palladium selenide (Pd<sub>3</sub>Se<sub>8</sub>) (R-3) by ML-DFT-r2SCAN -> electron-phonon resistivity at 300 K 63 μΩ·cm
NiBr<sub>2</sub> (0001) on CuGaSe<sub>2</sub> (101) by ML-r²SCAN+rVV10 with HSE06 band edges -> VBO (NiBr<sub>2</sub> − CuGaSe<sub>2</sub>) -1.6 eV
FeSb<sub>3</sub>O<sub>6</sub> (P2/m) by ML-r²SCAN+U -> bulk modulus B 33 GPa
amorphous zinc silicon tin gallium oxide (Si/(Zn+Si+Sn+Ga) = 0.26, Sn/(Zn+Si+Sn+Ga) = 0.19, Ga/(Zn+Si+Sn+Ga) = 0.18) by ML-r²SCAN+rVV10 (remark: a learned potential made the glass) -> modulus of elasticity 94 GPa
Ba<sub>5</sub>AlPb<sub>2</sub> intermetallic (I4/mcm), Al/Pb site exchange, charge: 0 by ML-DFT-r2SCAN -> total energy change on exchanging the positions of two nearby atoms 0.4 eV
Hf<sub>2</sub>N<sub>2</sub>S (01-11) on Ba<sub>2</sub>ZnO<sub>3</sub> (001), fit 3 by ML-r²SCAN+rVV10 with HSE06 band edges -> VBO (Hf<sub>2</sub>N<sub>2</sub>S − Ba<sub>2</sub>ZnO<sub>3</sub>) 2.1 eV
rhombohedral CrFrTe2 (R3m, No. 160), neutral tellurium monovacancy (V(Te)), under tellurium-rich conditions by ML-r²SCAN+rVV10 -> defect formation enthalpy ΔH<sub>f</sub> 2.6 eV
MoLa<sub>3</sub>Ca<sub>6</sub>Cl<sub>3</sub>O<sub>12</sub> (P-1), 300 K by ML-DFT-r2SCAN -> lattice thermal conductivity κ<sub>pure</sub> of isotopically pure material 2.0 W/mK